Estimates from a network trained on simulations for known or invented materials (not calculations).

monoclinic Cu$_2$CdGeSe$_3$S [Cm, #8], vacant Cu site; ML-r2SCAN with HSE06 band edges (remark: further charges may be stable); acceptor ionization energy (0/−) 0.03 eV
Bi [R-3m], dilute La solute; ML-r2SCAN+rVV10; solution energy E$_{sol}$ (elemental solute reference) -1.31 eV
amorphous SiO$_2$/HfO$_2$ gate stack with 75% Y–25% Lu oxide dipole layer; ML-DFT-r2SCAN (remark: a learned potential made the glass; this method failed a lab check; the HfO2 is largely crystalline); change in threshold voltage -0.348 V
tetragonal BaCa$_3$Sb$_8$O$_{24}$ [P4/nmm, #129], Ba-site Cu; ML-r2SCAN with HSE06 band edges (remark: further charges may be stable); acceptor ionization energy (0/−) 2.57 eV
orthorhombic RbSbB$_2$O$_6$ [Pmn2$_1$, #31]; ML-DFT-r2SCAN; optical permittivity ε$_{opt}$ 2.77
monoclinic Pt$_5$Hf$_4$GeS$_{20}$ [P2/c, #13]; ML-r2SCAN+rVV10; E$_f$ -0.96 eV per atom
tetragonal BaRh$_2$GeAs [P4/nmm, #129]; ML-DFT-r2SCAN; ħω_p 3.75 eV
monoclinic Ba$_3$Sr$_2$Ca$_4$ [C2/m, #12]; ML-DFT-r2SCAN; ħω_p 1.58 eV